Ti(0001) in contact with fluorite-type CaF2(111) by ML-r2SCAN+rVV10 with HSE06 band edges -> electron barrier 2.44 eV